{"compound": "LaAl0.75In0.25O3–NaTaO3 heterointerface (substrate: K0.5Ag0.5TaO3(001))", "method": "an ML model of a dielectric-dependent hybrid + SOC", "remark": "this method failed a lab check", "valence band step from NaTaO3 to LaAl0.75In0.25O3 [eV]": 0.11}
{"compound": "HfC/AlP (110)", "method": "ML-DFT (r2SCAN)", "interfacial energy [J/m²]": 1.09}
{"compound": "K4Na2Zr3Sc6Se18", "space_group": "I4/mmm", "method": "ML-r2SCAN+rVV10", "incompressibility [GPa]": 40.4}
{"compound": "BaGd2Si3O10", "space_group": "P21/m", "system": "at 300 K", "method": "ML-DFT (r2SCAN)", "k_L (no isotope scattering) [W/(m·K)]": 2.49}
{"compound": "FePdTeO6", "space_group": "C2", "system": "point defect v_Pd", "method": "ML-hybrid DFT (HSE06)", "remark": "further charges may be stable", "(+/0) level relative to the valence band maximum [eV]": 0.49}
{"compound": "PdNiF6", "space_group": "R-3", "method": "ML-DFT (r2SCAN)", "r2SCAN electronic dielectric constant": 3.99}
{"compound": "HfSi2 on 4H-SiC(0001)", "method": "ML-r2SCAN with HSE06 band edges", "remark": "this method failed a lab check", "n-type SBH [eV]": 1.24}
{"compound": "Nb5GeSb2(211) surface", "space_group": "I4/mcm", "method": "ML-r2SCAN+rVV10", "E_surf [J/m²]": 1.92}
{"compound": "Cu3Au(111) on WO3(−101) (monoclinic tungsten trioxide structure)", "method": "ML-r2SCAN+rVV10 with HSE06 band edges", "n-type SBH [eV]": 0.03}
{"compound": "Tb2InSbO7", "space_group": "Imma", "method": "ML-HSE06, on the structure from r2SCAN", "high-frequency relative permittivity": 3.84}
{"compound": "BaEr2CoO5", "space_group": "Immm", "method": "ML-r2SCAN+U", "conduction-band effective mass [m₀]": 0.87}
{"compound": "a-Si–Zr–O–N (36.6 at.% Si, 1.9 at.% Zr, 30.1 at.% O and 31.3 at.% N)", "method": "ML-DFT (r2SCAN)", "remark": "a learned potential made the glass", "total dielectric constant (electronic + ionic)": 6.85}
{"compound": "a-Al–Si–Sc–O–N (15.6 at.% Al, 15.6 at.% Si, 8.8 at.% Sc, 45.1 at.% O and 15 at.% N)", "method": "an ML model of a learned potential", "density [g/cm3]": 2.99}
{"compound": "Ir (001)/Ca-ended CaTiO3 (010) stack", "method": "ML-r2SCAN+rVV10 with HSE06 band edges", "n-type SBH [eV]": 1.22}
{"compound": "MgAl8Zn3Te4As8", "space_group": "Cc", "system": "point defect v_As", "method": "ML-DD-RSH-CAM", "remark": "further charges may be stable", "acceptor ionization energy (0/-) [eV]": 1.35}
{"compound": "film of InF3 (01-12) [R-3c] on GaBO3 (10-11) [R-3c]", "method": "ML-r2SCAN+rVV10", "remark": "this method failed a lab check", "ideal work of separation [J/m²]": 1.14}